Learned estimates of DFT results for known or invented materials.

Formula & Method & Remark & Elastic modulus [GPa] \\
\hline
amorphous AsNH (atomic ratio As:N:H = 81:17:2, mass density 2.479 g cm⁻³) & ML-r²SCAN+rVV10 & a learned potential made the glass & 61 \\
amorphous Sn$_{30.38}$Si$_{1.67}$Al$_1$W$_{0.33}$O$_{66.61}$ & ML-r²SCAN+rVV10 & a learned potential made the glass & 124 \\
amorphous Y$_{19.6}$Pb$_{17.9}$Hf$_{5.1}$O$_{57.4}$ & ML-r²SCAN+rVV10 & a learned potential made the glass & 62 \\
amorphous In$_{16.9}$W$_{14.4}$O$_{68.7}$ & ML-r²SCAN+rVV10 & a learned potential made the glass & 64 \\
amorphous GeSiS (atomic ratio Ge:Si:S = 29:34:37) & ML-r²SCAN+rVV10 & a learned potential made the glass & 46.1 \\
amorphous CoFeP (atomic ratio Co:Fe:P = 49:39:12) & ML-r2SCAN & a learned potential made the glass; the modulus is about 15% above a fully relaxed glass's & 156 \\
amorphous ZrFeB (atomic ratio Zr:Fe:B = 76:16:8) & ML-r2SCAN & a learned potential made the glass; the modulus is about 15% above a fully relaxed glass's & 71 \\
amorphous B oxynitride with 45% N & ML-r²SCAN+rVV10 & a learned potential made the glass & 82 \\
amorphous FeBP (atomic ratio Fe:B:P = 84:14:2) & ML-r2SCAN & a learned potential made the glass; the modulus is about 15% above a fully relaxed glass's & 161 \\
amorphous Ba$_{29.9}$In$_{16.1}$O$_{54}$ & ML-r²SCAN+rVV10 & a learned potential made the glass & 47.2 \\
amorphous Hf$_{29.1}$Ti$_{2.3}$Ta$_{1.7}$O$_{66.9}$ & ML-r²SCAN+rVV10 & a learned potential made the glass & 147 \\
amorphous As$_3$Te$_7$ & ML-r²SCAN+rVV10 & a learned potential made the glass & 19.0 \\
amorphous Si71Sr21Na8 oxide & ML-r²SCAN+rVV10 & a learned potential made the glass & 60 \\
amorphous La$_{25.6}$Si$_{9.4}$Ti$_{2.6}$O$_{62.4}$ & ML-r²SCAN+rVV10 & a learned potential made the glass & 80 \\
amorphous Hf52Zr27Si13Mn8 oxynitride with 29% N & ML-r²SCAN+rVV10 & a learned potential made the glass & 145 \\
amorphous GaGeAsTe (atomic ratio Ga:Ge:As:Te = 21:6:10:63) & ML-r²SCAN+rVV10 & a learned potential made the glass & 23.7 \\
amorphous Zn58Si42 oxide & ML-r²SCAN+rVV10 & a learned potential made the glass & 77 \\
amorphous Zn$_{16.1}$Al$_{15.3}$Sn$_{9.9}$O$_{58.8}$ & ML-r²SCAN+rVV10 & a learned potential made the glass & 123 \\
amorphous In$_{26.4}$Si$_{7.2}$Sn$_{4.2}$O$_{62.3}$ & ML-r²SCAN+rVV10 & a learned potential made the glass & 101 \\
amorphous Nb$_{21.7}$La$_{7.8}$Si$_{1.6}$O$_{69}$ & ML-r²SCAN+rVV10 & a learned potential made the glass & 71 \\
amorphous Ta$_{27.1}$Ti$_{1.7}$O$_{71.2}$ & ML-r²SCAN+rVV10 & a learned potential made the glass & 93 \\
amorphous SnGeTeSe (atomic ratio Sn:Ge:Te:Se = 6:15:40:39) & ML-r²SCAN+rVV10 & a learned potential made the glass & 17.6 \\
amorphous TaSiH (atomic ratio Ta:Si:H = 31:40:29, mass density 2.405 g cm⁻³) & ML-r²SCAN+rVV10 & a learned potential made the glass & 162 \\
amorphous SrSbSe (atomic ratio Sr:Sb:Se = 14:64:22) & ML-r²SCAN+rVV10 & a learned potential made the glass & 30.1 \\
amorphous Ta$_{14.8}$Si$_{10.2}$Ti$_{5.9}$O$_{69.1}$ & ML-r²SCAN+rVV10 & a learned potential made the glass & 81 \\
amorphous Hf62H29O9 at 1.844 g/cm³ & ML-r²SCAN+rVV10 & a learned potential made the glass & 107 \\
amorphous Si–Zr–O–N (21.8 at.% Si, 14.5 at.% Zr, 45.9 at.% O and 17.8 at.% N) & ML-r²SCAN+rVV10 & a learned potential made the glass & 118 \\
amorphous Ni62Li38 oxide & ML-r²SCAN+rVV10 & a learned potential made the glass & 91 \\
amorphous La$_{32.1}$Si$_{6.6}$O$_{61.3}$ & ML-r²SCAN+rVV10 & a learned potential made the glass & 78 \\
amorphous Ta42Ge29Mg29 oxide & ML-r²SCAN+rVV10 & a learned potential made the glass & 93 \\
amorphous FeMgTa (atomic ratio Fe:Mg:Ta = 79:17:4) & ML-r2SCAN & a learned potential made the glass; the modulus is about 15% above a fully relaxed glass's & 114 \\
amorphous Hf$_{20.3}$Ta$_{6.8}$Si$_{5.2}$O$_{67.8}$ & ML-r²SCAN+rVV10 & a learned potential made the glass & 119 \\